Learned estimates of DFT results for possibly hypothetical materials (not calculations)

CdSe0.375Te0.625/Hg0.1875Cd0.8125S0.4375Te0.5625 on Hg0.3125Mg0.6875Te(001) by ML-HSE06 + spin-orbit coupling (remark: this method failed a lab check) → conduction-band offset (Hg0.1875Cd0.8125S0.4375Te0.5625 minus CdSe0.375Te0.625) -0.24 eV
Cs4K2Rb2Bi2Br9Cl5 [P-3] by ML-r²SCAN+rVV10 → hole mass 6.2 mₑ